Estimated by a model fitted to DFT

surrogate r2SCAN+rVV10 run on orthorhombic IrSi (011) on a rhombohedral Bi2Se3 (0001) substrate (remark: this method failed a lab check: work of separation) finished: W_sep = 0.64 J/m2
surrogate r2SCAN+rVV10 run on Pm-3n Nb3Au(100) on I41/amd Mo2N(001) finished: W_sep = 3.87 J/m2
surrogate r2SCAN+rVV10 run on Pnma SrRuO3(010) on Pm-3m ThRh3(100) finished: W_sep = 4.81 J/m2
surrogate r2SCAN+rVV10 run on F-43m GaSb(111)A on P63/mmc LaSeF(0001) finished: W_sep = 0.84 J/m2
surrogate r2SCAN+rVV10 run on rhombohedral HgIn (01-12) on a CaCu5-type ThIr5 (10-10) substrate finished: W_sep = 2.52 J/m2
surrogate r2SCAN+rVV10 run on monoclinic Nb2Se (100) on a fcc Ac (110) substrate finished: W_sep = 1.62 J/m2
surrogate r2SCAN+rVV10 run on hexagonal Ni3N (10-11) on a fcc Ni (111) substrate finished: W_sep = 3.85 J/m2
surrogate r2SCAN+rVV10 run on β′-TaRu (101) on a rock-salt KI (110) substrate (remark: this method failed a lab check: work of separation) finished: W_sep = 0.61 J/m2
surrogate r2SCAN+rVV10 run on orthorhombic K2PtS2 (001) on a tetragonal NiSi3P4 (100) substrate finished: W_sep = 0.35 J/m2
surrogate r2SCAN+rVV10 run on Fm-3m SnTe(100) on Pmmm KAuO2(011) finished: W_sep = 0.45 J/m2
surrogate r2SCAN+rVV10 run on cubic Ca (110) on a cubic La2O3 (110) substrate (remark: this method failed a lab check: work of separation) finished: W_sep = 1.4 J/m2
surrogate r2SCAN+rVV10 run on tetragonal Zr3Si (100) on a trigonal SrSb2O6 (10-12) substrate (remark: this method failed a lab check: work of separation) finished: W_sep = 4.11 J/m2